Values estimated by a neural network:

At the ML-DFT-r2SCAN level, a (11-21)-oriented surface of BiMgDy (space group P-62m, hexagonal) shows a H2O adsorption energy using the regularized-restored SCAN (r²SCAN) functional of -1.14 eV. According to ML-r2SCAN with HSE06 band edges, germanium incorporated on the beryllium sublattice in BeMgSe2 (space group I-42d, tetragonal) (remark: further charges may be stable) has a charge-state transition level (0/-) referenced to the VBM of 3.17 eV. According to ML-DFT-r2SCAN, Mg at infinite dilution in rhodium (Rh) (space group P6_3/mmc, hexagonal) has a ΔH_sol (elemental solute reference) of -0.76 eV. At the ML-DFT-HSE06 level, K3AsO4 (space group Pnma, orthorhombic) shows a predicted E_gap of 5.45 eV.